| crystal | symmetry | case | method | remark | result |
|---|---|---|---|---|---|
| LiYF4 (101) with a Sr (111) overlayer | - | - | ML-r2SCAN+rVV10 | this method failed a lab check | work of separation (WoS) 0.55 J m-2 |
| orthorhombic K5AsO4F2 | Amm2 | V(O) center | ML-DFT-HSE06 | further charges may be stable | trap level Et − Ev (0/-) 5.23 eV |
| tetragonal CoFeGa4AlHf | P-4m2 | - | ML-r2SCAN+rVV10 | - | shear modulus G 67 GPa |
| TaNb2SnC2 | P63/mmc | - | ML-DFT-r2SCAN | - | Drude plasma frequency 4.81 eV |
| AgPt2S3 | C2/m | Pt migration by the vacancy mechanism, charge: 2, path: the easiest | ML-HSE06 on a learned potential's paths | - | migration energy 1.38 eV |
| Nb2O5 (110) with a V (110) overlayer | - | - | ML-r2SCAN+rVV10 with HSE06 band edges | - | Schottky barrier Φn 0.21 eV |
| orthorhombic SnBe2GeSb4 | Pbcm | - | ML-r2SCAN+rVV10 | without LO-TO splitting | highest optical phonon frequency at Γ 514 cm^-1 |
| (10-14)-oriented rhombohedral Sr2SSe surface | R-3m | - | ML-r2SCAN+rVV10 | - | VBM depth below vacuum 4.70 eV |
| tetragonal SnCuSbSe6 | P42nm | - | ML-DFT-HSE06 | - | predicted E_gap 0.17 eV |
| a-Ge0.46Si0.07Se0.47 | - | - | an ML model of a learned potential | - | specific mass 4.45 g/cc |
| (211)-oriented cubic FeHf surface | Pm-3m | - | ML-DFT-r2SCAN | - | surface energy γ 2.71 J m-2 |
| amorphous Fe0.71Nb0.14Si0.09P0.06 alloy | - | - | ML-DFT-r2SCAN | a learned potential made the glass; the modulus is about 15% above a fully relaxed glass's | Young's modulus E 149 GPa |